crystal  space group  method  free-carrier plasma energy without interband screening [eV]
SrMg2In9  P4/mmm  ML-r²SCAN  6.65
MgTaSn4  P2/m  ML-r²SCAN  4.87
Ba2LaSb9  R-3m  ML-r²SCAN  3.11
Y2MgCr4Ga3  P-4m2  ML-r²SCAN  2.59